Compound, Method, Remark, Electron injection barrier [eV]
C(0001) [P63/mmc] contact on PbS(100) [Fm-3m], ML-r2SCAN+rVV10 with HSE06 band edges, this method failed a lab check, 0.3
NbRh3(111) [Pm-3m] contact on BaNiO3(10-10) [P63/mmc], ML-r2SCAN+rVV10 with HSE06 band edges, this method failed a lab check, 0.5
Fd-3m HfW2(100) on Fm-3m LaN(100), ML-r2SCAN+rVV10 with HSE06 band edges, this method failed a lab check, -0.5
Al(100) [Fm-3m] contact on Cu2ZnSnSe4(100) [I-4], ML-r2SCAN+rVV10 with HSE06 band edges, this method failed a lab check, 0.1
MgAg(110) [Pm-3m] contact on GaAs(100) [F-43m], ML-r2SCAN+rVV10 with HSE06 band edges, this method failed a lab check, 0.8
NbAs2(20-1) [C2/m] contact on BeTe(110) [F-43m], ML-r2SCAN+rVV10 with HSE06 band edges, this method failed a lab check, 1.5
P-6m2 WC(10-11) on C2/c LaNbO4(110), ML-r2SCAN+rVV10 with HSE06 band edges, this method failed a lab check, 1.1
TiRe(110) [Pm-3m] contact on BPO4(100) [I-4], ML-r2SCAN+rVV10 with HSE06 band edges, this method failed a lab check, 3.6
"W(111) [Pm-3n] contact on CaCO3(10-14) [R-3c], coincidence cell 3", ML-r2SCAN+rVV10 with HSE06 band edges, this method failed a lab check, 2.9
I4/mmm HfH2(101) on Fm-3m SrSe(100), ML-r2SCAN+rVV10 with HSE06 band edges, this method failed a lab check, 0.5
Au(100) [Fm-3m] contact on LiI(111) [Fm-3m], ML-r2SCAN+rVV10 with HSE06 band edges, this method failed a lab check, 3.3
Fm-3m Co(111) on Pnma SnSe(100), ML-r2SCAN+rVV10 with HSE06 band edges, this method failed a lab check, 0.2
Ti(0001) [P63/mmc] contact on SrBi2O4(100) [C2/m], ML-r2SCAN+rVV10 with HSE06 band edges, this method failed a lab check, 0.4
PrH2(110) [Fm-3m] contact on InSe(0001) [R3m], ML-r2SCAN+rVV10 with HSE06 band edges, this method failed a lab check; 4f levels left out, 0.2
P6/mmm YSi2(10-10) on P-4m2 HgCdTe2(001) [zincblende (100)], ML-r2SCAN+rVV10 with HSE06 band edges, this method failed a lab check, -0.1
VTc(100) [Pm-3m] contact on AlN(11-20) [P63mc], ML-r2SCAN+rVV10 with HSE06 band edges, this method failed a lab check, 2.6